Machine-learning estimates, not calculations

Calculations on a nearest-neighbor V<sub>Hf</sub>–Mn<sub>i</sub> pair in baddeleyite-type HfO<sub>2</sub> with surrogate HSE06 hybrid DFT yield a binding energy (positive means attraction) for V<sub>Hf</sub><sup>4-</sup> + Mn<sub>i</sub><sup>0</sup> -> (V<sub>Hf</sub>-Mn<sub>i</sub>)<sup>4-</sup> of 1.72 eV. With surrogate HSE06 hybrid DFT, we obtain for a nearest-neighbor Ca<sub>In</sub>–Cd<sub>In</sub> pair in zinc-blende InP (F-43m) (remark: shallow levels aren't counted) a (0/−) acceptor level above the valence band of 0.1 eV. With surrogate r2SCAN meta-GGA, we obtain for Pd hopping between interstitial positions in SiO<sub>2</sub> (P3<sub>2</sub>21) (α-quartz, +2 charge state) a migration barrier of 0.53 eV. With ML-estimated HSE06 hybrid DFT, we obtain for O on Si's site next to Sb on C's site in 3C-SiC (F-43m) a binding energy (positive means attraction) for O<sub>Si</sub><sup>+</sup> + Sb<sub>C</sub><sup>+</sup> -> (O<sub>Si</sub>-Sb<sub>C</sub>)<sup>2+</sup> of 1.17 eV. With ML-predicted r2SCAN meta-GGA, we obtain for Sc migration by the vacancy mechanism in TiN (Fm-3m) (rock-salt, on Ti's site, paired with a vacancy of Ti) a migration barrier of 3.99 eV. With estimated HSE06 hybrid DFT, we obtain for a nearest-neighbor N<sub>Si</sub>–K<sub>i</sub> pair in Si-I a binding energy (positive means attraction) for neutral defects of 1.43 eV. Calculations on a nearest-neighbor Ge<sub>W</sub>–Re<sub>W</sub> pair in 2H-WSe<sub>2</sub> (P6<sub>3</sub>/mmc) with ML-predicted HSE06 hybrid DFT (remark: shallow levels aren't counted) yield a (0/−) acceptor level below the conduction band of 1.1 eV. Calculations on a nearest-neighbor As<sub>Si</sub>–Mn<sub>i</sub> pair in zinc-blende SiGe (an ordered alloy) with ML-predicted HSE06 hybrid DFT yield a binding energy (positive means attraction) for As<sub>Si</sub><sup>+</sup> + Mn<sub>i</sub><sup>+</sup> -> (As<sub>Si</sub>-Mn<sub>i</sub>)<sup>2+</sup> of -0.23 eV. Calculations on Be on Ti's site next to a vacancy of O in tetragonal SrTiO3 (I4/mcm) with ML-predicted HSE06 hybrid DFT (remark: shallow levels aren't counted) yield a (2+/0) transition level above the valence band of 0.91 eV. With ML-predicted HSE06 hybrid DFT, we obtain for a vacancy of Sn next to interstitial Fe in rutile SnO2 (P42/mnm) (remark: shallow levels aren't counted) a (2+/+) double donor level above the valence band of 1.06 eV. With ML-estimated HSE06 hybrid DFT, we obtain for Ag substituting for Cd next to vanadium in an interstitial position in zinc-blende CdTe (F-43m) (remark: shallow levels aren't counted) a (+/0) donor level above the valence band of 0.79 eV. With ML-HSE06 hybrid DFT, we obtain for a nearest-neighbor Cl<sub>O</sub>–Sc<sub>Y</sub> pair in cubic Y<sub>2</sub>O<sub>3</sub> (remark: shallow levels aren't counted) a (2+/+) double donor level above the valence band of 0.37 eV.